Estimated by a model fitted to DFT

surrogate r2SCAN+rVV10 run on P63/mmc Cd(0001) on R-3m GaGeTe(0001) (remark: this method failed a lab check: work of separation) finished: work of separation per unit area = 0.4 J/m²